ML estimates for materials that may not exist:

ML-r2SCAN predicts that G-phase Sc6Ni7Al16 has a formation energy per atom of -0.7 eV atom⁻¹.
ML-r²SCAN+rVV10 gives Cs2TlInSb2 [C2/c] a formation energy per atom of -0.5 eV atom⁻¹.
ML-r2SCAN gives CsCo4Sb4 [Cmmm, #65] a formation energy per atom of 0.0 eV atom⁻¹.
ML-r²SCAN+rVV10 gives Ca2Pt3O8 [R-3m] a formation energy per atom of -1.5 eV atom⁻¹.
ML-PBEsol predicts that LaNiGa [P-62m, #189] has a formation energy per atom of -0.5 eV atom⁻¹.
ML-r2SCAN predicts that Li2HfPd2Ag [Pbcn] has a formation energy per atom of -0.4 eV atom⁻¹.
ML-r²SCAN+rVV10 predicts that CaCdCl4 [P2/m, #10] has a formation energy per atom of -2.1 eV atom⁻¹.
ML-r2SCAN gives BaIrGa3 [P-1, #2] a formation energy per atom of -0.6 eV atom⁻¹.
ML-r2SCAN gives Ta5Be5Cr3Pt2 [Fmm2, #42] a formation energy per atom of -0.3 eV atom⁻¹.
ML-r2SCAN predicts that Sc4BiSb2 [Fmmm, #69] has a formation energy per atom of -0.9 eV atom⁻¹.
ML-r2SCAN predicts that YCr2SiTi [Cmcm, #63] has a formation energy per atom of -0.3 eV atom⁻¹.
ML-r²SCAN+rVV10 gives ordered K0.875Li0.125COF3 [P-3m1, #164] a formation energy per atom of -2.2 eV atom⁻¹.